Learned estimates of DFT results for known or invented materials

We ran ML-r2SCAN meta-GGA on a-(HfO2)0.734(B2O3)0.222(Al2O3)0.044 (remark: a learned potential made the glass) and found that its static dielectric constant is 13.
When Ac4La2W3O18 in R-3c, no. 167 is calculated with ML-HSE06 hybrid DFT, the electronic permittivity is 4.3.
We ran ML-r2SCAN meta-GGA on the (010) surface of Sc3Pd2Al3 in Ima2 and found that its work function is 3.9 eV.
We ran ML-r2SCAN meta-GGA on a-(Ga2O3)0.73(La2O3)0.23(Al2O3)0.04 (remark: a learned potential made the glass) and found that its static dielectric constant is 14.